ML-r²SCAN predicts that S at infinite dilution in hafnium metal [P63/mmc] has an impurity solution energy relative to its pure element of -0.46 eV.

ML-r²SCAN+rVV10 predicts that 1L-PdS2/Td-MoTe2 has an unrelaxed separation energy per unit area of 0.28 J/m².

ML-r²SCAN gives TbAgCl4 [Pmm2] a formation energy of -1.99 eV per atom.

ML-r²SCAN gives ZnGdO3 [R-3c] a shear modulus of elasticity of 47.7 GPa.

ML-r²SCAN+rVV10 with HSE06 band edges predicts that Au(111) on top of ZnF2(100) has a ΦBn of 1.29 eV.

ML-r²SCAN predicts that Cr4GeC2As [P-6m2] has an estimated E_gap of 0.00 eV.

ML-r²SCAN with HSE06's shift gives non-crystalline Ga13Se74Te13 (remark: a learned potential made the glass; this method failed a lab check) an estimated band gap energy by the Tauc method of 1.11 eV.

ML-r²SCAN+rVV10 gives TlKS3 [Cmc21] a hole effective mass of 1.13 m_e.

ML-r²SCAN with HSE06 band edges gives a V2C contact to β-Ga2O3(001) (remark: this method failed a lab check) a ΦBn of 0.07 eV.

ML-r²SCAN gives Ni with Cd in solid solution (500 K) a ΔG_seg at grain boundaries of -0.74 eV.

ML-HSE06 + spin-orbit coupling predicts that the junction between MgTe and Cd0.6875Mg0.3125Se0.1875Te0.8125, strained to ZnTe (001) (remark: this method failed a lab check) has a CBO (Cd0.6875Mg0.3125Se0.1875Te0.8125 − MgTe) of -0.89 eV.

an ML model of the study of adsorption in HSE06+D4 (starting from r²SCAN's structures) gives the (20-1) surface of Sn9Ge4Pd16Pt8 [C2/m] an adsorption energy ΔE_H calculated with HSE06+D4 of -0.58 eV.

ML-r²SCAN+D3 gives non-crystalline Ga23Ge16S61 (remark: a learned potential made the glass) a formation energy of -0.53 eV per atom.

ML-HSE gives KLiMoO4·H2O [Pbca] an estimated E_gap of 6.14 eV.

ML-HSE predicts that non-crystalline Si0.76Sc0.18La0.06OxNy (N/(N+O) = 0.23) (remark: a learned potential made the glass) has an estimated energy gap including band tails of 4.54 eV.

ML-r²SCAN+U predicts that MoCr3LuO12 [P-6] has a shear modulus of elasticity of 24.9 GPa.

ML-r²SCANh gives YTi2VPoO10 [Amm2] an estimated E_gap of 3.21 eV.

ML-r²SCAN gives MgSc4Al6O16 [C2] an electron effective mass m* of 2.21 m_e.

an ML model of the study of adsorption in HSE06 (starting from r²SCAN's structures) predicts that the (111) facet of IrFe3 [Pm-3m] has a HSE06-calculated hydrogen adsorption energy ΔE_H of -0.82 eV.

ML-r²SCAN+rVV10 predicts that Cd(0001) on WO2(111) (tugarinovite structure) (remark: this method failed a lab check) has an ideal work of separation of 0.91 J/m².

ML-r²SCAN gives CuTe2I [P21/c] an ε∞ (r2SCAN) of 10.5.

ML-r²SCAN predicts that YCu2 on Ge(001) has an interface energy E_int of -0.77 J/m².

ML-r²SCAN+rVV10 gives non-crystalline Si0.64Sr0.23B0.13O1.705 (remark: a learned potential made the glass) a Young's modulus of elasticity of 56 GPa.

ML-r²SCAN gives non-crystalline C64Nb36 (ρ = 2.481 g/cm³) (remark: a learned potential made the glass) a DC dielectric constant of 17.0.